crystal; space group; functional; hole eff. mass [m0]
triclinic Ni(NO3)2·4H2O; P-1; ML-r²SCAN+U+rVV10; 10.4